# ML estimates for possibly hypothetical materials

At the ML-r2SCAN+rVV10 with HSE06 band edges level, monoclinic Gd3BiO3(100) on a tetragonal AlGaAs2(100) [zincblende (110)] substrate (remark: 4f levels left out) shows a conduction band offset (Gd3BiO3 relative to AlGaAs2) of 0.30 eV.
According to ML-DFT (r2SCAN), niobium vanadium bismuth oxide (NbV3Bi4O16) (space group I-42m) (absolute temperature 300 K) has a cutoff frequency for 50% of the phonon heat transport of 64.4 cm⁻¹.
According to ML-DFT (r2SCAN), zirconium germanide (Zr3Ge) (space group I4/mmm) has a lowest plasma frequency ω_p of 3.83 eV.
According to ML-r2SCAN+rVV10, the interface between Au(001) and KBr(001) (rock salt structure) (remark: this method failed a lab check) has an equilibrium contact angle of 133 degrees.